Surrogate-model predictions

With ML-r2SCAN+rVV10, we obtain for a TaN(10-10) [P-62m]/K2Te(110) junction (remark: this method failed a lab check: work of separation) a work of interfacial separation of 1.27 J/m². With ML-r2SCAN+rVV10, we obtain for a NiSi(111)/RbLuO2(10-14) junction (remark: this method failed a lab check: work of separation) a work of interfacial separation of 1.07 J/m².